Approximate values from a learned model for possibly hypothetical materials

At the ML-r2SCAN+rVV10 level, amorphous Ge22P19S38Se21 (remark: a learned potential made the glass) shows an E_form of -0.18 eV per atom.